tetragonal KF (potassium fluoride) (I4/mmm)
functional: ML-r²SCAN+rVV10
hole mass: 3.9 m_e

orthorhombic Zr2Ga3PbO9 (Pnnm)
functional: ML-r2SCAN
hole mass: 3.9 m_e

trigonal Cs2SiCoH6 (P-3m1)
functional: ML-r2SCAN
hole mass: 6.8 m_e

monoclinic CH4N5Cl (Cc)
functional: ML-r²SCAN+rVV10
hole mass: 9.3 m_e

monoclinic LiPaIn2S6 (Cm)
functional: ML-r²SCAN+rVV10
hole mass: 1.39 m_e

monoclinic SrPbV2O8 (C2/m)
functional: ML-r2SCAN
hole mass: 2.56 m_e

monoclinic Ca3Ta2Se8 (P2)
functional: ML-r²SCAN+rVV10
hole mass: 0.99 m_e

orthorhombic Cs2AgSrCl5 (Cmc2_1)
functional: ML-r²SCAN+rVV10
hole mass: 4.6 m_e

RaSn2Te3 (P-3m1)
functional: ML-r²SCAN+rVV10
hole mass: 0.289 m_e

V2GaCuPb2S2O14 (P21/c)
functional: ML-r2SCAN
hole mass: 22.6 m_e

orthorhombic PbHfF6 (Cmme)
functional: ML-r2SCAN
hole mass: 1.83 m_e

triclinic Ga2Ge5B3As3P2 (P1)
functional: ML-r²SCAN+rVV10
hole mass: 0.280 m_e

triclinic C6H4O2NCl (chloronitrobenzene) (P-1)
functional: ML-r²SCAN+rVV10
hole mass: 5.5 m_e

orthorhombic Cs3RbSe4 (Immm)
functional: ML-r²SCAN+rVV10
hole mass: 2.15 m_e

Cs6Mg4FePo6Te2 (P-1)
functional: ML-r²SCAN+rVV10
hole mass: 9.2 m_e

monoclinic BaZn2F6 (C2/m)
functional: ML-r2SCAN
hole mass: 4.9 m_e